Neural-network predictions for real and hypothetical materials (not simulated directly)

Task: estimate the ML-r2SCAN result for the (10-11) surface of InTiO3 (space group P-31m) (from the bulk band edges).
Answer: ionization potential 6.21 eV

Task: estimate the ML-HSE06 result for Rb2KTcO4 (space group I-4).
Answer: predicted energy band gap 2.64 eV